| crystal | symmetry | system | theory | remark | result |
|---|---|---|---|---|---|
| YVO4 | Cmcm | Si on V's site | ML-r2SCAN with HSE06 band edges | further charges may be stable | E(0/−) - E$_{VBM}$ 1.57 eV |
| monoclinic Mg$_2$AlTaO$_6$ | Pc | - | ML-r2SCAN | without LO-TO splitting | highest Γ-point phonon frequency 829 cm-1 |
| tetragonal Sn(100)/monoclinic MoO$_2$(010) stack, coincidence cell 3 | - | - | ML-r2SCAN+rVV10 | this method failed a lab check | work of separation 0.81 J/m2 |
| a-Y$_{0.38}$Si$_{0.38}$Al$_{0.24}$O$_{1.69}$ | - | - | an ML model of a learned potential | - | ρ 3.62 g/cc |
| Ge$_{0.39}$Ca$_{0.31}$Zr$_{0.21}$Ti$_{0.09}$ metallic glass | - | - | ML-r2SCAN | a learned potential made the glass | ρ 4.05 g/cc |
| monoclinic La$_4$Y$_2$C$_9$N$_{18}$ | C2/c | Ni$_{i}$ center, under the most favorable growth conditions for the defect | ML-r2SCAN with HSE06 band edges | further charges may be stable | formation energy ΔE$_f$ with the Fermi level at the center of the bandgap 2.12 eV |
| a-Hf$_{0.69}$Ta$_{0.28}$Al$_{0.03}$O$_{2.12}$ | - | - | ML-r2SCAN+rVV10 | a learned potential made the glass | ρ 8.91 g/cc |
| InAs/In$_{0.0625}$Al$_{0.1875}$Ga$_{0.75}$Sb heterostructure, pseudomorphic on InAs(001) | - | - | ML-HSE06 + spin-orbit coupling | this method failed a lab check | CBO (In$_{0.0625}$Al$_{0.1875}$Ga$_{0.75}$Sb relative to InAs) 1.05 eV |
| monoclinic Bi$_2$ZrGaO$_6$ | Cm | - | ML-HSE06 | - | electronic dielectric constant 5.67 |
| triclinic Sr$_2$Hf$_5$Mg$_4$Ti$_7$O$_{30}$ | P$\bar{1}$ | - | ML-r2SCAN | without LO-TO splitting | highest Γ-point phonon frequency 828 cm-1 |
| Sr2GeTcO6 | Fm-3m | - | ML-r2SCAN+U | - | compression modulus 190 GPa |
| cubic Nb$_3$Ge(111)/rhombohedral Al$_2$O$_3$(01$\bar{1}$2) stack | - | - | ML-r2SCAN+rVV10 with HSE06 band edges | this method failed a lab check | electron injection barrier 3.46 eV |
| NaCl-type KI(100)/orthorhombic BeSiN$_2$(010) stack | - | - | ML-r2SCAN+rVV10 | this method failed a lab check | work of separation 0.47 J/m2 |
| monoclinic Ba$_2$GeO$_4$ | P2$_1$/c | N$_{Ge}$ center | ML-HSE06 | further charges may be stable | E(+/0) - E$_{VBM}$ 3.05 eV |
| Na6(SO4)2ClF | Fm-3m | F vacancy | ML-HSE06 | further charges may be stable | E(0/−) - E$_{VBM}$ 6.22 eV |
| monolayer PdS2 on Ni(100) | - | - | ML-r2SCAN+rVV10 with HSE06 band edges | this method failed a lab check | electron injection barrier 0.80 eV |
| tetragonal Ti$_3$Ni$_4$ | I4/mmm | paired Ni-on-Ti and Ti-on-Ni antisites, charge: 0 | ML-r2SCAN | - | energy required to interchange two atoms on nearby lattice sites 1.55 eV |
| Tl3Cu3Te3As4 | Pm-3 | (312) surface | ML-r2SCAN+rVV10 | - | work function Φ 4.50 eV |
| ScB$_{12}$ on a ZnSe(001) substrate | - | - | ML-r2SCAN with HSE06 band edges | this method failed a lab check | electron injection barrier 0.71 eV |
| orthorhombic Zr$_3$N$_4$ | Pnma | substitutional vanadium on the Zr site | an ML model of the study of a defect (r2SCAN, against HSE06's band edges) | further charges may be stable | mid-gap defect formation energy in the most favourable chemical-potential limit 1.35 eV |
| a-Ta$_{0.49}$Bi$_{0.22}$Zn$_{0.16}$Si$_{0.13}$O$_{1.98}$ | - | - | ML-r2SCAN+rVV10 | a learned potential made the glass | ρ 7.17 g/cc |
| amorphous Ge13As10Se77 | - | - | ML-r2SCAN | a learned potential made the glass | static relative permittivity 8.5 |
| LiTb4Ga6Sc6 | Immm | - | ML-r2SCAN, quasi-harmonic to first order | - | mean linear thermal expansion coefficient at room temperature from r2SCAN 12.2 ppm/°C |
| monoclinic Sr$_6$Sb$_2$AsP | P2$_1$/c | - | ML-r2SCAN+rVV10 | - | shear elastic modulus 16.1 GPa |
| monoclinic Na$_2$EuGeSeS$_3$ | Cm | - | ML-HSE06 | - | estimated band gap 2.10 eV |
| AgSnO(AsO4) | C2/c | (110) surface, from the bulk band edges | ML-HSE06 | - | ionization potential 7.79 eV |
| C2221 BaNb2O6(010) on Fd-3m LaRh2(100) | - | - | ML-r2SCAN+rVV10 | this method failed a lab check | work of separation 2.06 J/m2 |
| SrLa3ZrF15 | P21 | - | ML-HSE06 | - | estimated band gap 8.71 eV |
| tetragonal IrAl$_2$Mg | P4/mmm | - | ML-r2SCAN | - | compression modulus 122 GPa |
| tetragonal Sn$_2$Al$_3$ | I4/mmm | (105) surface plane | ML-r2SCAN | - | work function Φ 4.19 eV |
| orthorhombic Ba$_2$ZnAs$_2$(110)/orthorhombic perovskite BaTiO$_3$(010) stack | - | - | ML-r2SCAN+rVV10 | this method failed a lab check | work of separation 0.72 J/m2 |
| MoNi$_4$ on a Si(001) substrate | - | - | ML-r2SCAN | - | interfacial energy σ -0.64 J/m2 |